Surrogate-model predictions for possibly hypothetical materials (not simulated directly).

Formula; Symmetry; System; Functional; VBM depth below vacuum [eV]
HfMo6Br2O19; No. 1; (0 1 0) facet; ML-r²SCAN+rVV10; 7.71
K4Mg3Zn3SnSe10; No. 9; (0 1 0) facet; ML-DFT (r2SCAN); 4.92
K2GeSe3; P21/c; (011) surface; ML-r²SCAN+rVV10; 4.65
Zn2SiSnN4; No. 174; (0001) facet; ML-r²SCAN+rVV10; 5.11
Lu16Zr15SnO56; No. 8; (1 2 -1) facet; ML-DFT (r2SCAN); 6.35
CaMn4Pt5O15; P-1; (1-11) surface; ML-r²SCAN+U; 5.45
KLuZnTe3; No. 63; (1 5 1) facet; ML-DFT (r2SCAN); 4.83
As2Te3; P-1; (001) surface; ML-r²SCAN+rVV10; 4.99
FeP8Au7O32; No. 160; (01-11) facet; ML-DFT (r2SCAN); 7.44
RbAlTe2; I4/mcm; (102) surface; ML-r²SCAN+rVV10; 4.66
C9H11NO3S; No. 11; (0 0 1) facet; ML-r²SCAN+rVV10; 5.64
Mg4SeO3; No. 160; (11-20) facet; ML-DFT (r2SCAN); 5.11
NaNiS2; No. 58; (0 1 0) facet; ML-DFT (r2SCAN); 4.82
V2MoO8; No. 164; (0001) facet; ML-r²SCAN+D4; 8.91
Ag2ZnSiTe4; No. 186; (21-30) facet; ML-r²SCAN+rVV10; 5.19
AgAlSe2; No. 122; (1 1 0) facet; ML-r²SCAN+rVV10; 6.10
CdCaSiO4; No. 14; (0 1 0) facet; ML-DFT (r2SCAN); 6.27
NaSrBr3; No. 148; (0001) facet; ML-DFT (r2SCAN); 7.80
Tl3IrF7; No. 127; (2 0 1) facet; ML-DFT (r2SCAN); 5.75
H4OI2; No. 139; (0 0 1) facet; ML-r²SCAN+D4; 6.06
Li2LaW2O5; No. 2; (1 1 -2) facet; ML-DFT (r2SCAN); 2.87
Cs3Ti2AgF14; No. 62; (2 0 1) facet; ML-r²SCAN+rVV10; 8.23
InLaN2; No. 166; (10-14) facet; ML-DFT (r2SCAN); 3.39
Rb6Cu2NiTe6; No. 160; (11-20) facet; ML-r²SCAN+rVV10; 3.06